Estimates for ideal, clean interfaces

{"formula": "Fm-3m ThP(100) on P-43n Ag3PO4(100)", "xc": "surrogate r2SCAN+rVV10", "remark": "this method failed a lab check: work of separation", "interface separation energy [J m-2]": 2.35}
{"formula": "Cmcm ScSi(010) on a Fm-3m Li2Te(111) substrate", "xc": "surrogate r2SCAN+rVV10", "remark": "this method failed a lab check: work of separation", "interface separation energy [J m-2]": 0.91}
{"formula": "Pm-3m Ti3InN(100) on P4/mmm TaRu(110)", "xc": "surrogate r2SCAN+rVV10", "interface separation energy [J m-2]": 4.62}
{"formula": "Cmcm SnSe(111) on Pbam Ca2SnO4(010)", "xc": "surrogate r2SCAN+rVV10", "interface separation energy [J m-2]": 1.1}
{"formula": "Cmcm Y3Ge4(001) on a Fm-3m Ag(110) substrate", "xc": "surrogate r2SCAN+rVV10", "interface separation energy [J m-2]": 1.61}
{"formula": "P63/mcm Hf5Si3(10-10) on a P-43m Cu3TaS4(110) substrate", "xc": "surrogate r2SCAN+rVV10", "remark": "this method failed a lab check: work of separation", "interface separation energy [J m-2]": 2.49}
{"formula": "Ibam V6Si5(011) on Pnma GdGaO3(001)", "xc": "surrogate r2SCAN+rVV10", "remark": "this method failed a lab check: work of separation", "interface separation energy [J m-2]": 1.79}
{"formula": "P63/m Nb3Se4(11-20) on a P42/mnm MoO2(001) substrate", "xc": "surrogate r2SCAN+rVV10", "interface separation energy [J m-2]": 1.09}
{"formula": "Im-3m Cr(110) on a R-3m Y2C(10-14) substrate", "xc": "surrogate r2SCAN+rVV10", "interface separation energy [J m-2]": 2.44}
{"formula": "I4/mcm Ir3Si(110) on a R-3m Bi(0001) substrate", "xc": "surrogate r2SCAN+rVV10", "interface separation energy [J m-2]": 2.48}
{"formula": "Imm2 Cu2SnTe3(010) on a Pa-3 RuTe2(100) substrate", "xc": "surrogate r2SCAN+rVV10", "remark": "this method failed a lab check: work of separation", "interface separation energy [J m-2]": 0.68}
{"formula": "P4/mcc NbTe4(100) on a R-3m CdCl2(0001) substrate", "xc": "surrogate r2SCAN+rVV10", "remark": "this method failed a lab check: work of separation", "interface separation energy [J m-2]": 0.21}
{"formula": "I4/mmm TiGa3(001) on a Fd-3m LaNi2(111) substrate", "xc": "surrogate r2SCAN+rVV10", "interface separation energy [J m-2]": 2.34}
{"formula": "Fm-3m Cu(100) on an I4/mmm Ca2ZnN2(001) substrate", "xc": "surrogate r2SCAN+rVV10", "remark": "this method failed a lab check: work of separation", "interface separation energy [J m-2]": 1.41}
{"formula": "Pnma Cr3C2(001) on a P63mc GaN(11-20) substrate", "xc": "surrogate r2SCAN+rVV10", "remark": "this method failed a lab check: work of separation", "interface separation energy [J m-2]": 2.94}
{"formula": "I4/m Ti4O5(100) on a Cmcm Zr3AlN(001) substrate", "xc": "surrogate r2SCAN+rVV10", "interface separation energy [J m-2]": 2.4}
{"formula": "Pm-3m ThTe(110) on a Fd-3m NdPt2(110) substrate", "xc": "surrogate r2SCAN+rVV10", "interface separation energy [J m-2]": 2.93}
{"formula": "I4/mmm TiGa3(101) on a Pm-3n W(110) substrate", "xc": "surrogate r2SCAN+rVV10", "interface separation energy [J m-2]": 4.99}
{"formula": "I-4 ZnGa2Te4(100) on a Pm-3m KZnF3(100) substrate", "xc": "surrogate r2SCAN+rVV10", "interface separation energy [J m-2]": 0.25}
{"formula": "I41/amd Mo2N(001) on a P63/mmc Mg(10-10) substrate", "xc": "surrogate r2SCAN+rVV10", "interface separation energy [J m-2]": 2.58}
{"formula": "I-43d Cu15Si4(100) on Pm-3m HfRu(100)", "xc": "surrogate r2SCAN+rVV10", "interface separation energy [J m-2]": 4.05}
{"formula": "Sr(111) on Mo2C(110) (ζ-Fe2N structure)", "xc": "surrogate r2SCAN+rVV10", "remark": "this method has passed no lab check, and failed one on pairs that react", "work of interfacial separation per unit area [J m-2]": 2.26}
{"formula": "Cmcm TaB(010) on a Fm-3m Co2FeAl(110) substrate", "xc": "surrogate r2SCAN+rVV10", "interface separation energy [J m-2]": 4.87}
{"formula": "P-31m Ta2N(11-2-1) on a Pnma Ni2Ge(101) substrate", "xc": "surrogate r2SCAN+rVV10", "interface separation energy [J m-2]": 3.94}